Surrogate-model predictions.

| compound | symmetry | case | theory | remark | result |
|---|---|---|---|---|---|
| In11Ga12Sn2As23 | P3m1 | - | ML-HSE06 | - | estimated band gap 0.07 eV |
| Bi4SiSe7 | P-3m1 | (0001) surface, from the bulk band edges | ML-r2SCAN+rVV10 | - | VBM depth below vacuum 5.61 eV |
| HfSeS | P-3m1, no. 164 | - | ML-HSE06 | - | estimated band gap 1.25 eV |
| Li2Zr6TaTe7 | Pmna | (001) surface | ML-RPBE | - | adsorption energy of COOH calculated with the RPBE functional -0.90 eV |
| GeHf2O6(110) | Pbcn, no. 60 | from the bulk band edges | ML-r2SCAN+U | - | VBM depth below vacuum 7.59 eV |
| amorphous Ta0.54La0.34Hf0.12O2.1 | - | - | ML-r2SCAN+rVV10 | a learned potential made the glass | gravimetric density 7.57 g cm⁻³ |
| InAl7O12 | Amm2, no. 38 | - | ML-r2SCANh | without LO-TO splitting | ω_max(Γ) 903 cm^-1 |
| BaPt2Ge4S6 | Pbca | Pt vacancy | ML-r2SCAN with HSE06 band edges | further charges may be stable | (0/-) level relative to the valence band maximum 1.02 eV |
| CuPBr2 | I-42d, no. 122 | - | ML-rev-vdW-DF2 | - | estimated band gap 1.18 eV |
| KAcTiO4 | P4/nmm, no. 129 | 300 K | ML-r²SCAN | - | kL (no isotope scattering) 4.0 W/(m·K) |
| CePaFeIr3 | P6/mmm | - | ML-r²SCAN | - | ωp 2.48 eV |
| interface between scandium monogermanide and diamond(001) | - | - | ML-r2SCAN with HSE06 band edges | this method failed a lab check | n-type SBH 4.04 eV |
| amorphous C50Si38Zr12 oxynitride with 45% N | - | - | ML-r2SCAN+rVV10 | a learned potential made the glass | gravimetric density 3.40 g cm⁻³ |
| potassium niobate–bismuth scandate heterointerface, coherently strained to (001)-oriented Ba0.5Pb0.5ZrO3 | - | - | an ML model of a dielectric-dependent hybrid with spin–orbit coupling | this method failed a lab check | valence band offset ΔEv (positive if lower in BiScO3) -0.14 eV |
| Ni2Sn on β-Ga2O3(100) | - | - | ML-r2SCAN with HSE06 band edges | this method failed a lab check | n-type SBH 0.52 eV |
| ruthenium(0001) in contact with sodium tantalate (010) | - | - | ML-r2SCAN+rVV10 | this method failed a lab check | work of separation 0.74 J/m² |